Surrogate-model predictions

We ran estimated r2SCAN+rVV10 on the BiOI(001)/CdCl₂(0001) interface and found that its work of separation W_sep is 0.16 J/m^2.
We ran estimated r2SCAN+rVV10 on the ErMg(100)/Hf₂Si(211) interface and found that its work of separation W_sep is 2.66 J/m^2.
We ran estimated r2SCAN+rVV10 on the Hf₅Ge₃(0001)/Nb₄AlC₃(0001) interface and found that its work of separation W_sep is 4.09 J/m^2.
When the HfRu(110)/BaMg₂As₂(101̄1) interface is calculated with estimated r2SCAN+rVV10 (remark: this method failed a lab check: work of separation), the work of separation W_sep is 1.44 J/m^2.
We ran estimated r2SCAN+rVV10 on the CsICl₂(011̄2)/Ba₂BiSbO₆(0001) interface and found that its work of separation W_sep is 0.32 J/m^2.
When Pnma NiSi(111) on Im-3m Fe(100) is calculated with estimated r2SCAN+rVV10, the work of separation W_sep is 4.53 J/m^2.
When the Ge₂ON₂(110)/GeSe(001) interface is calculated with estimated r2SCAN+rVV10, the work of separation W_sep is 0.89 J/m^2.
We ran estimated r2SCAN+rVV10 on the NbP(001)/TbN(100) interface (remark: this method failed a lab check: work of separation) and found that its work of separation W_sep is 3.81 J/m^2.
We ran estimated r2SCAN+rVV10 on the LiZnP(110)/ZnAl₂Te₄(100) interface and found that its work of separation W_sep is 0.25 J/m^2.
When Cu(001) on VSi2(0001) (C40 structure) is calculated with estimated r2SCAN+rVV10 (remark: this method has passed no lab check, and failed one on pairs that react), the work of separation W_sep is 3.36 J/m^2.
We ran estimated r2SCAN+rVV10 on the Nb₃Si₂(100)/Pt₂Ge₃(201) interface and found that its work of separation W_sep is 3.28 J/m^2.
We ran estimated r2SCAN+rVV10 on the ThIr₅(101̄0)/NiB(010) interface and found that its work of separation W_sep is 3.37 J/m^2.
We ran estimated r2SCAN+rVV10 on Cmcm Pd3Te2(110) on P42/mnm IrO2(110) and found that its work of separation W_sep is 1.86 J/m^2.
When Fm-3m Cu(110) on P2/c ZnWO4(010) is calculated with estimated r2SCAN+rVV10 (remark: this method failed a lab check: work of separation), the work of separation W_sep is 0.97 J/m^2.
When the V(111)/ThGe(100) interface is calculated with estimated r2SCAN+rVV10, the work of separation W_sep is 2.79 J/m^2.
When the LiOH(001)/K₂PtCl₄(001) interface is calculated with estimated r2SCAN+rVV10, the work of separation W_sep is 0.3 J/m^2.